| Formula | Symmetry | System | Method | Remark | Result |
|---|---|---|---|---|---|
| trigonal GeO6Se2 | P-3, #147 | O-site vacancy, under the most favorable growth conditions for the defect | ML-r2SCAN with HSE06 band edges | further charges may be stable | formation energy with the Fermi level at midgap 1.8 eV |
| non-crystalline Ca22.2Al22.2O55.6 | - | - | ML-r2SCAN with HSE06's shift | a learned potential made the glass; this method failed a lab check | predicted Tauc band gap 5.2 eV |
| amorphous Sb20S56Se24 | - | - | ML-r2SCAN+rVV10 | a learned potential made the glass | Young modulus 15 GPa |
| Ba2NF(10-14) with a PbI2(0001) [4H polytype] overlayer | - | - | ML-r2SCAN+rVV10 | this method failed a lab check | separation work 0.4 J m⁻² |
| Se-doped Cu at 850 K | - | - | ML-r²SCAN | - | free energy of solute segregation to grain boundaries -0.8 eV |
| orthorhombic CoIr2Rh5 | Fmm2, #42 | - | ML-r²SCAN | - | E_f 0.0 eV atom⁻¹ |
| Pmmn Cu3Sn(001) on P41212 SiO2(101) | - | - | ML-r2SCAN+rVV10 | this method failed a lab check | separation work 1.6 J m⁻² |
| HfIr3 on Si(110) | - | - | ML-r²SCAN | - | interfacial energy γ -0.2 J m⁻² |
| Cd(10-10)/ZrS3 monolayer | - | - | ML-r2SCAN+rVV10 with HSE06 band edges | this method failed a lab check | n-type Schottky barrier height 0.0 eV |
| WNiIr2 | P63/mmc | neutral Ni vacancy, Ni-rich | ML-r²SCAN | - | ΔE_f 1.7 eV |
| Li2SiS3 | Cc | - | ML-r2SCAN+rVV10 | - | E_f -1.2 eV atom⁻¹ |
| monoclinic Mg7Mo16NiO32 | C2, #5 | - | ML-r2SCAN+U and HSE06 | - | static dielectric constant κ 10 |
| Ca2GeO4(101)/Cu2MgSiSe4(010) heterostructure | - | - | ML-r2SCAN+rVV10 with HSE06 band edges | - | valence band discontinuity ΔE_v (positive if higher in the film) -1.9 eV |
| TaS2/MoS2 monolayer | - | - | ML-r2SCAN+rVV10 with HSE06 band edges | this method failed a lab check | n-type Schottky barrier height 1.7 eV |
| hexagonal titanium | P63/mmc, #194 | Rh as a dilute alloying solute | ML-r²SCAN | - | solution energy referenced to the solute's elemental chemical potential -0.9 eV |
| Ru2P/AlN(0001) metal-semiconductor junction | - | - | ML-r2SCAN with HSE06 band edges | this method failed a lab check | n-type Schottky barrier height 2.2 eV |
| orthorhombic NiRh2Se2 | Ibam, #72 | (010) slab | ML-r²SCAN | - | surface formation energy 0.6 J m⁻² |
| W2C(010)/Y2Si2O7(110) Schottky contact | - | - | ML-r2SCAN+rVV10 with HSE06 band edges | this method failed a lab check | n-type Schottky barrier height 2.0 eV |
| Ra3Bi2O8 | R-3m | (0001) surface | ML-r²SCAN | - | ionization energy 4.5 eV |
| CuAu(101) in contact with FeB-structured TiB(210) | - | - | ML-r2SCAN+rVV10 | this method failed a lab check | ideal work of separation (W_sep) 3.2 J m⁻² |
| orthorhombic CuGaLa4O | Cmcm, #63 | - | ML-r²SCAN | - | plasma energy 1.5 eV |
| monoclinic ordered K0.5Na0.5BiTiO4 | P21, #4 | - | ML-r2SCAN+rVV10 | - | m_e* 1.2 mₑ |
| Ge/SiGe (Ge content 12.5%) heterostructure grown on Si(001) | - | - | ML-HSE06 + SOC | this method failed a lab check | conduction band discontinuity ΔE_c (positive if higher in the second layer) -0.4 eV |
| TaC on F-terminated diamond(111) | - | - | ML-r2SCAN with HSE06 band edges | this method failed a lab check | n-type Schottky barrier height 0.6 eV |